{"compound": "tetragonal V3B2(100) on a rhombohedral germanium telluride (11-20) substrate, lattice match 2", "method": "ML-r2SCAN+rVV10", "remark": "this method failed a lab check", "separation work [J/m²]": 3.13}
{"compound": "PdGeS3", "space_group": "C2/m", "system": "Na on Pd's site", "method": "an ML model of the study of a defect (r2SCAN+rVV10, against HSE06's band edges)", "remark": "further charges may be stable", "defect formation energy for a midgap Fermi level, minimized over the allowed atomic chemical potentials [eV]": 1.07}